Output of a DFT surrogate for materials that may not exist:

Nb(110) on YF3(001) (β-YF3 structure) by ML-r2SCAN+rVV10 (remark: this method failed a lab check) -> contact angle 126 degrees
Mo(110) in contact with β-silicon nitride-type Si3N4(0001) by ML-r2SCAN+rVV10 (remark: this method failed a lab check) -> contact angle 95 degrees
Cd(0001) in contact with Al-terminated Ti3AlC2(0001) by ML-r2SCAN+rVV10 (remark: this method failed a lab check) -> contact angle 0 degrees
Re(0001) in contact with Y2Si2O7(111) by ML-r2SCAN+rVV10 (remark: this method failed a lab check) -> contact angle 128 degrees
Pt3Sn(111) in contact with Sr-terminated SrZrO3(010) by ML-r2SCAN+rVV10 (remark: this method failed a lab check) -> contact angle 111 degrees
NiAl(110) in contact with MoO2(−101) by ML-r2SCAN+rVV10 (remark: this method failed a lab check) -> contact angle 104 degrees
Al(001) in contact with N-terminated Ti3AlN(001) by ML-r2SCAN+rVV10 (remark: this method failed a lab check) -> contact angle 18 degrees
Ti(0001) in contact with CaF2(110) by ML-r2SCAN+rVV10 (remark: this method failed a lab check) -> contact angle 125 degrees
Mo(110) in contact with LaInO3(001) by ML-r2SCAN+rVV10 (remark: this method failed a lab check) -> contact angle 102 degrees
Ag(001) in contact with Ta3N5(011) by ML-r2SCAN+rVV10 (remark: this method failed a lab check) -> contact angle 102 degrees
CuAu(101) in contact with Bi2O3(010) by ML-r2SCAN+rVV10 (remark: this method failed a lab check) -> contact angle 119 degrees
Ru(0001) in contact with BaO(001) by ML-r2SCAN+rVV10 (remark: this method failed a lab check) -> contact angle 135 degrees
CuAu(101) on Nb2C(0001) (anti-CdI2 structure) by ML-r2SCAN+rVV10 (remark: this method failed a lab check) -> contact angle 0 degrees
Cd(0001) in contact with VB(111) by ML-r2SCAN+rVV10 (remark: this method failed a lab check) -> contact angle 0 degrees
Cu(111) on CdF2(110) (fluorite structure) by ML-r2SCAN+rVV10 (remark: this method failed a lab check) -> contact angle 116 degrees
Sn(100) in contact with AlF3(11−20) by ML-r2SCAN+rVV10 (remark: this method failed a lab check) -> contact angle 132 degrees